However they are worded, all statements below give machine-learned estimates of the named method's results, not calculations or measurements. Some random noise has been added.

For Al3Sc(111)/Ta2C(01-11) (anti-CdI2 type) with O at 9.8 atoms per nm² between film and substrate (remark: not checked against measurements), the impurity-modified work of separation at the ML-DFT-r2SCAN level of theory is about 1.54 J/m2.
The short answer is that the ML-DFT-HSE06 binding energy Eb for neutral pair from neutral constituents (> 0 is attractive) for a Ru interstitial neighboring Cr replacing In in CuAu-type As2GaIn (ordered alloy) is 1.1 eV.
With exchange and correlation described by ML-DFT-HSE06, the binding energy (> 0 is attractive) for neutral pair from neutral constituents for C substituting for Sb next to Cl substituting for Sb in gallium antimonide is about 1.62 eV.
If you need the neutral-pair binding energy (positive when the pair is more stable than its separate neutral parts) for the nearest-neighbour configuration of La on the Mo sublattice and C occupying one Se site in ML MoSe2, ML-DFT-HSE06 gives 1.34 eV.
We report the ML-DFT-HSE06 interstitial detachment energy (cost of moving the added interstitial far from the cluster, all species neutral) for an extra Ta atom between lattice sites trapped by a dopant-vacancy complex of composition C4V in Ge as 5.62 eV.
Property: interface segregation energy (lowest-energy interface site minus semiconductor bulk site); system: the Zn-on-Si substitution at the junction of TaGe2 and Si(001) (remark: an idealized interface); ML-DFT-r2SCAN value: -2.3 eV.
Turning to the Hᵢ-Sᵢ associate in cubic ZnTe, the ML-DFT-HSE06 pair binding energy (positive if bound) for neutral pair from neutral constituents amounts to 2.49 eV.
We report the ML-DFT-r2SCAN work of separation (relaxed separated slabs minus the joined interface, per unit area, with the impurity on its preferred side) for Pd(001) bonded to MoO2(-101) (tugarinovite type) with 5.5 atoms of Al per square nanometre in between (remark: not checked against measurements) as 1.30 J/m2.
We report the ML-DFT-HSE06 binding energy (positive if they attract) (between neutral defects) for a substitutional Mg atom paired with Ru at an interstitial site in α-germanium as 2.1 eV.
In ML-r²SCAN+rVV10, the relaxed adhesion energy (work per area to split the interface, minimized over which surface keeps the impurity) associated with a film of Pd(001) on ZnO(10-10) (wurtzite type) with 6.0e14 N atoms per square centimetre at the interface (remark: this method failed a lab check: a work of adhesion's change between two substrates) is 1.0 J/m2.
